Output of a DFT surrogate for real and hypothetical materials (not calculations):

Ti2CSe2 (P-6m2), (11-20) surface
functional: ML-r2SCAN
specific surface energy: 0.77 J/m2

Ti (P63/mmc), dilute solid solution of lanthanum
functional: ML-r2SCAN
enthalpy of solution from the pure element: 1.86 eV

Ca2V12HgO16 (P-1)
functional: ML-r2SCAN
εs: 19.0

a-Bi0.5La0.35Nb0.15O1.65
functional: ML-r²SCAN+rVV10
remark: a learned potential made the glass
Young's modulus: 54 GPa